Crystal  Symmetry  Theory  Remark  Result
NaFeGaF6  P42nm  ML-r2SCAN+U  -  estimated energy gap 2.88 eV
Sr0.7Al0.3O1.15/SiGe interface  -  ML-r2SCAN with hybrid band edges  a learned potential made the glass; this method failed a lab check  electron barrier height 1.77 eV